Machine-learning estimates, not calculations

Q: What does estimated r²SCAN+rVV10 give for a L12 VRh3(111)/monoclinic NbSb2(10-1) junction?
A: The work of separation is 2.63 J/m2.

Q: What does estimated r²SCAN+rVV10 give for Pm-3m PdCu3(100) on Fm-3m Cu(111)?
A: The work of separation is 3.44 J/m2.

Q: What does estimated r²SCAN+rVV10 give for an orthorhombic IrSi(101)/C15 ScNi2(111) junction?
A: The work of separation is 4.03 J/m2.

Q: What does estimated r²SCAN+rVV10 give for a bcc Nb(110)/cubic AgCl(110) junction (remark: this method failed a lab check: work of separation)?
A: The work of separation is 2.63 J/m2.

Task: estimate the estimated r²SCAN+rVV10 result for a hexagonal Ru(0001)/hexagonal Zr5Ge3(10-10) junction.
Answer: work of separation 4.49 J/m2

Q: What does estimated r²SCAN+rVV10 give for a Zr(0001)/TaN-terminated ε-TaN-type TaN(0001) stack (remark: this method has passed no lab check, and failed one on pairs that react)?
A: The work of separation is 5.18 J/m2.

Q: What does estimated r²SCAN+rVV10 give for a monoclinic ZrTe3(001)/orthorhombic V2B3(111) junction?
A: The work of separation is 1.03 J/m2.

Q: What does estimated r²SCAN+rVV10 give for an orthorhombic ScGe(111)/tetragonal BaSrTi2O6(100) [perovskite (110)] junction (remark: this method failed a lab check: work of separation)?
A: The work of separation is 1.81 J/m2.

Task: estimate the estimated r²SCAN+rVV10 result for a NiAs-type RhTe(10-10)/η′-Cu6Sn5(100) junction.
Answer: work of separation 1.39 J/m2

Task: estimate the estimated r²SCAN+rVV10 result for a cubic Rb2SnCl6(100)/tetragonal AuI(001) junction.
Answer: work of separation 0.16 J/m2

Q: What does estimated r²SCAN+rVV10 give for a L10 NbIr(101)/rhombohedral SbI3(01-12) junction (remark: this method failed a lab check: work of separation)?
A: The work of separation is 1.73 J/m2.

Q: What does estimated r²SCAN+rVV10 give for a trigonal AgScSe2(10-10)/cubic ZnS(111)A junction?
A: The work of separation is 1.08 J/m2.

Task: estimate the estimated r²SCAN+rVV10 result for a MAX-phase Ti2GaN(0001)/rhombohedral Bi(0001) junction.
Answer: work of separation 1.75 J/m2

Task: estimate the estimated r²SCAN+rVV10 result for a cubic ScAl3(110)/rhombohedral Bi(0001) junction.
Answer: work of separation 1.01 J/m2

Task: estimate the estimated r²SCAN+rVV10 result for a bcc Nb(110)/orthorhombic BaB2Se6(001) junction (remark: this method failed a lab check: work of separation).
Answer: work of separation 2.69 J/m2

Task: estimate the estimated r²SCAN+rVV10 result for a monoclinic InTaO4(010)/tetragonal Ba2ZnN2(110) junction.
Answer: work of separation 1.71 J/m2

Task: estimate the estimated r²SCAN+rVV10 result for a bcc Mo(100)/β-Mo2N(101) junction.
Answer: work of separation 5.46 J/m2

Task: estimate the estimated r²SCAN+rVV10 result for P63/mmc Mg(10-10) on Pnma MoO3(100) (remark: this method failed a lab check: work of separation).
Answer: work of separation 3.2 J/m2

Task: estimate the estimated r²SCAN+rVV10 result for Pm-3n V3Sb(110) on Pm-3m LaCd(111).
Answer: work of separation 2.98 J/m2

Q: What does estimated r²SCAN+rVV10 give for a monoclinic CuAl(001)/tetragonal PbTiO3(100) junction (remark: this method failed a lab check: work of separation)?
A: The work of separation is 2.17 J/m2.

Task: estimate the estimated r²SCAN+rVV10 result for a tetragonal V3B2(110)/cubic CoSi(111) junction.
Answer: work of separation 5.03 J/m2

Task: estimate the estimated r²SCAN+rVV10 result for P63/mmc Ti2InN(0001) on Pmc21 AlGaN2(010) [wurtzite (10-10)] (remark: this method failed a lab check: work of separation).
Answer: work of separation 4.06 J/m2

Task: estimate the estimated r²SCAN+rVV10 result for a hexagonal Hf(0001)/tetragonal Mo2B(101) junction.
Answer: work of separation 5.03 J/m2

Task: estimate the estimated r²SCAN+rVV10 result for Pm-3m LuPd(110) on Pa-3 PdAs2(100).
Answer: work of separation 2.51 J/m2